These calculated values have been blurred a little, so none is exact.

The ΔE for impurity transfer (bulk Si → bulk Si$_{0.5}$Ge$_{0.5}$) obtained with approximate HSE06 hybrid DFT for Tl substituting for Ge or Si at the Si$_{0.5}$Ge$_{0.5}$/Si(110) heterointerface (2D concentration of 1.19×10¹⁴ atoms per cm²) (remark: the alloy is an ordered stand-in) is about -0.33 eV.
Evaluating the solute energy difference (germanium interior minus silicon interior) for Tl in place of Ge or Si at the interface of Ge on Si(111) (1.95×10¹⁴ per cm²) with approximate r2SCAN meta-GGA gives -0.4 eV.
Evaluating the solute energy within In$_{0.5}$Al$_{0.5}$As referenced to that within In$_{0.5}$Ga$_{0.5}$As for substitutional Te on the As site at the In$_{0.5}$Al$_{0.5}$As/In$_{0.5}$Ga$_{0.5}$As(001) interface (2D concentration of 1.44×10¹⁴ atoms per cm²) with approximate HSE06 hybrid DFT gives 0.2 eV.
For Sn substituting for Ge or Si at the Si$_{0.75}$Ge$_{0.25}$/Si(001) heterointerface (2D concentration of 1.69×10¹⁴ atoms per cm²) (remark: the alloy is an ordered stand-in), the approximate HSE06 hybrid DFT ΔE for impurity transfer (bulk Si → bulk Si$_{0.75}$Ge$_{0.25}$) is about 0.05 eV.
Next is the Si/Si$_{0.75}$Ge$_{0.25}$(001) heterostructure with Sn replacing an interfacial Ge or Si atom (2D concentration of 1.66×10¹⁴ atoms per cm²) (remark: the alloy is an ordered stand-in), where approximate HSE06 hybrid DFT puts the dopant energy in bulk Si relative to bulk Si$_{0.75}$Ge$_{0.25}$ at 0.1 eV.
